Output of a DFT surrogate for materials that may not exist (not first-principles results).

Crystal, Space group, Case, Theory, Ionization energy [eV]
MgNi10V2O16, R-3m, (0001) surface, ML-r²SCAN+U+rVV10, 5.18
AgSnAsS4 (001), "Imma, orthorhombic", -, ML-r²SCAN, 5.63
InVO4, C2/m, (101) surface, ML-r²SCAN+U+rVV10, 7.16
ZnNbAs3O8 (10-1), "P21, monoclinic", -, ML-r²SCAN+U, 6.49